Learned estimates of DFT results for known or invented materials (not simulated directly).

formula & symmetry & case & theory & remark & energy of formation for net charge +2 with the electron chemical potential at the VBM [eV] \\
\hline
SnS$_2$ & R-3m & N on the S site, in the growth that favours it most & ML-r2SCAN+rVV10 with HSE06 band edges & further charges may be stable & 2.05 \\
Be$_3$TeS$_2$ & Fdd2 & Te on the Be site, in the growth that favours it most & ML-r2SCAN+rVV10 with HSE06 band edges & further charges may be stable & 1.55 \\
Ba$_2$YPaO$_6$ & C2/m & Ba on the Pa site, in the growth that favours it most & ML-r2SCAN with HSE06 band edges & further charges may be stable & 3.20 \\
Ge(SeO$_3$)$_2$ & P2$_1$/c & N on the Ge site, in the growth that favours it most & ML-r2SCAN with HSE06 band edges & further charges may be stable & 1.80 \\
Rb$_2$K$_{14}$Pb$_3$O$_{14}$ & Immm & Rb on the K site, in the growth that favours it most & ML-r2SCAN with HSE06 band edges & further charges may be stable & -0.31 \\
Zr$_2$N$_2$O & P-3m1 & Si on the N site, in the growth that favours it most & ML-r2SCAN with HSE06 band edges & further charges may be stable & 1.99 \\
ordered MgTe$_{0.75}$S$_{0.25}$ & P-43m & Te on the Mg site, in the growth that favours it most & ML-r2SCAN+rVV10 with HSE06 band edges & further charges may be stable & 0.43 \\
Ba$_2$ZnGe$_2$O$_7$ & P-42$_1$m & C on the O site, in the growth that favours it most & ML-r2SCAN with HSE06 band edges & further charges may be stable & 0.33 \\
Ca$_3$SeTe$_2$ & P-3m1 & Ca vacancy, in the growth that favours it most & ML-r2SCAN with HSE06 band edges & further charges may be stable & 2.19 \\
B3 ZnO & - & N on the O site, in the growth that favours it most & ML-r2SCAN with HSE06 band edges & further charges may be stable & 1.84 \\
Sr2CaO3 & P-3m1 & V on Ca's site, in the growth that favours it most & ML-r2SCAN with HSE06 band edges & further charges may be stable & -4.03 \\
Al$_2$TeSe$_2$ & I4$_1$md & native Se interstitial, in the growth that favours it most & ML-r2SCAN+rVV10 with HSE06 band edges & further charges may be stable & 0.72 \\